InSb0.25P0.75/Al0.25In0.75P interface on a (110) InP substrate / ML-HSE06+SOC (remark: this method failed a lab check) / conduction band offset E_c(In0.75Al0.25P) − E_c(InP0.75Sb0.25): 0.25 eV
In0.1875Al0.125Ga0.6875As/Mg0.8125Hg0.1875S interface on a (001) GaAs substrate / ML-HSE06+SOC (remark: this method failed a lab check) / conduction band offset E_c(Hg0.1875Mg0.8125S) − E_c(In0.1875Al0.125Ga0.6875As): -0.04 eV
Cd0.9375Zn0.0625Te/Hg0.3125Zn0.375Cd0.3125Te interface on a (001) CdTe substrate / ML-HSE06+SOC (remark: this method failed a lab check) / conduction band offset E_c(Hg0.3125Zn0.375Cd0.3125Te) − E_c(Zn0.0625Cd0.9375Te): -0.30 eV
Hg0.625Zn0.375S0.8125Te0.1875/Zn0.625Cd0.3125Mg0.0625Se on ZnSe0.8125Te0.1875(110) / ML-HSE06+SOC (remark: this method failed a lab check) / conduction band offset E_c(Zn0.625Cd0.3125Mg0.0625Se) − E_c(Hg0.625Zn0.375S0.8125Te0.1875): 0.84 eV
Ga0.5In0.5As/In0.0625Ga0.9375As0.0625Sb0.9375 interface on a (001) GaAs0.3125Sb0.6875 substrate / ML-HSE06+SOC (remark: this method failed a lab check) / conduction band offset E_c(In0.0625Ga0.9375As0.0625Sb0.9375) − E_c(In0.5Ga0.5As): 0.72 eV
GaAs0.3125P0.5625Sb0.125/In0.125Al0.4375Ga0.4375P interface on a (001) Ge substrate / ML-HSE06+SOC (remark: this method failed a lab check) / conduction band offset E_c(In0.125Al0.4375Ga0.4375P) − E_c(GaAs0.3125P0.5625Sb0.125): -0.27 eV
Zn0.25Cd0.75S0.5Se0.5/Al0.0625In0.9375As interface on a (001) In0.125Al0.875Sb substrate / ML-HSE06+SOC (remark: this method failed a lab check) / conduction band offset E_c(In0.9375Al0.0625As) − E_c(Zn0.25Cd0.75S0.5Se0.5): -0.37 eV
Al0.6875Ga0.3125Sb/Al0.75Ga0.25Sb on InP(001) / ML-HSE06+SOC (remark: this method failed a lab check) / conduction band offset E_c(Al0.75Ga0.25Sb) − E_c(Al0.6875Ga0.3125Sb): -0.04 eV
Zn0.625Cd0.375Se/AlAs0.9375P0.0625 on InAs(001) / ML-HSE06+SOC (remark: this method failed a lab check) / conduction band offset E_c(AlAs0.9375P0.0625) − E_c(Zn0.625Cd0.375Se): 0.35 eV
In0.375Al0.625As0.625P0.375/Ge0.65625Si0.34375 interface on a (110) GaAs substrate / ML-HSE06+SOC (remark: this method failed a lab check) / conduction band offset E_c(Si0.34375Ge0.65625) − E_c(In0.375Al0.625As0.625P0.375): -0.12 eV
Al0.5In0.5P/Ga0.625In0.375P interface on a (001) AlAs substrate / ML-HSE06+SOC (remark: this method failed a lab check) / conduction band offset E_c(In0.375Ga0.625P) − E_c(In0.5Al0.5P): 0.06 eV
GaP0.3125As0.6875/In0.375Al0.3125Ga0.3125As interface on a (001) In0.215Ga0.785As substrate / ML-HSE06+SOC (remark: this method failed a lab check) / conduction band offset E_c(In0.375Al0.3125Ga0.3125As) − E_c(GaAs0.6875P0.3125): -0.14 eV
Si0.25Ge0.75/GaAs on Si0.5Ge0.5(001) / ML-HSE06+SOC (remark: this method failed a lab check) / conduction band offset E_c(GaAs) − E_c(Si0.25Ge0.75): 0.01 eV
Ga0.8125Al0.1875As/Ga0.9375Al0.0625As interface on a (001) GaAs substrate / ML-HSE06+SOC (remark: this method failed a lab check) / conduction band offset E_c(Al0.0625Ga0.9375As) − E_c(Al0.1875Ga0.8125As): -0.09 eV
Al0.5625In0.4375As/GaP0.0625As0.9375 interface on a (001) InAs0.0625P0.9375 substrate / ML-HSE06+SOC (remark: this method failed a lab check) / conduction band offset E_c(GaAs0.9375P0.0625) − E_c(In0.4375Al0.5625As): -0.36 eV
GaSb0.625As0.375/Hg0.3125Cd0.6875S0.375Se0.625 interface on a (001) InAs substrate / ML-HSE06+SOC (remark: this method failed a lab check) / conduction band offset E_c(Hg0.3125Cd0.6875S0.375Se0.625) − E_c(GaAs0.375Sb0.625): -0.54 eV
Ga0.5In0.5As/Ga0.625In0.375As interface on a (110) AlAs substrate / ML-HSE06+SOC (remark: this method failed a lab check) / conduction band offset E_c(In0.375Ga0.625As) − E_c(In0.5Ga0.5As): 0.01 eV
InAs0.875Sb0.125/In0.375Al0.4375Ga0.1875As0.4375Sb0.5625 on InP(001) / ML-HSE06+SOC (remark: this method failed a lab check) / conduction band offset E_c(In0.375Al0.4375Ga0.1875As0.4375Sb0.5625) − E_c(InAs0.875Sb0.125): 0.96 eV
In0.375Al0.0625Ga0.5625As0.125Sb0.875/In0.75Al0.1875Ga0.0625As on InAs(001) / ML-HSE06+SOC (remark: this method failed a lab check) / conduction band offset E_c(In0.75Al0.1875Ga0.0625As) − E_c(In0.375Al0.0625Ga0.5625As0.125Sb0.875): -0.51 eV
In0.125Ga0.875As0.1875Sb0.8125/In0.25Al0.75Sb on GaSb(001) / ML-HSE06+SOC (remark: this method failed a lab check) / conduction band offset E_c(In0.25Al0.75Sb) − E_c(In0.125Ga0.875As0.1875Sb0.8125): 0.72 eV
Ga0.5In0.5As/Al0.5625In0.4375As interface on a (001) InAs0.125P0.875 substrate / ML-HSE06+SOC (remark: this method failed a lab check) / conduction band offset E_c(In0.4375Al0.5625As) − E_c(In0.5Ga0.5As): 0.59 eV
In0.4375Ga0.5625As/InAs on AlAs0.55Sb0.45(001) / ML-HSE06+SOC (remark: this method failed a lab check) / conduction band offset E_c(InAs) − E_c(In0.4375Ga0.5625As): -0.19 eV
Cd0.3125Zn0.6875Se/In0.375Ga0.625As0.5625P0.4375 interface on a (001) GaAs substrate / ML-HSE06+SOC (remark: this method failed a lab check) / conduction band offset E_c(In0.375Ga0.625As0.5625P0.4375) − E_c(Zn0.6875Cd0.3125Se): 0.07 eV
Zn0.625Cd0.375Se0.875Te0.125/In0.125Al0.875As0.5Sb0.5 interface on a (110) In0.3125Ga0.6875As substrate / ML-HSE06+SOC (remark: this method failed a lab check) / conduction band offset E_c(In0.125Al0.875As0.5Sb0.5) − E_c(Zn0.625Cd0.375Se0.875Te0.125): 0.45 eV
In0.1875Al0.625Ga0.1875N/Ga0.9375Al0.0625N interface on a (0001) ZnO substrate / ML-HSE06+SOC (remark: this method failed a lab check) / conduction band offset E_c(Al0.0625Ga0.9375N) − E_c(In0.1875Al0.625Ga0.1875N): -0.15 eV
Zn0.875Mg0.125O/Ga0.1875Al0.8125N interface on a (0001) Cd0.0625Zn0.9375O substrate / ML-HSE06+SOC (remark: this method failed a lab check) / conduction band offset E_c(Al0.8125Ga0.1875N) − E_c(Mg0.125Zn0.875O): 1.12 eV
ZnTe0.0625S0.9375/GaAs interface on a (001) GaAs0.1875P0.8125 substrate / ML-HSE06+SOC (remark: this method failed a lab check) / conduction band offset E_c(GaAs) − E_c(ZnS0.9375Te0.0625): -0.05 eV
GaAs/ZnSe0.625S0.375 interface on a (110) Si substrate / ML-HSE06+SOC (remark: this method failed a lab check) / conduction band offset E_c(ZnS0.375Se0.625) − E_c(GaAs): -0.01 eV
Ga0.125Al0.875N/Mg0.375Cd0.125Zn0.5O interface on a (0001) Cd0.25Zn0.75O substrate / ML-HSE06+SOC (remark: this method failed a lab check) / conduction band offset E_c(Mg0.375Cd0.125Zn0.5O) − E_c(Al0.875Ga0.125N): -1.12 eV
Si0.03125Ge0.96875/Ge on Si(001) / ML-HSE06+SOC (remark: this method failed a lab check) / conduction band offset E_c(Ge) − E_c(Si0.03125Ge0.96875): 0.01 eV
GaAs0.375Sb0.625/In0.6875Al0.125Ga0.1875P on In0.75Al0.25As(001) / ML-HSE06+SOC (remark: this method failed a lab check) / conduction band offset E_c(In0.6875Al0.125Ga0.1875P) − E_c(GaAs0.375Sb0.625): 0.04 eV
Ga0.625In0.375As/Ga0.5In0.5As interface on a (001) In0.125Ga0.875As substrate / ML-HSE06+SOC (remark: this method failed a lab check) / conduction band offset E_c(In0.5Ga0.5As) − E_c(In0.375Ga0.625As): -0.02 eV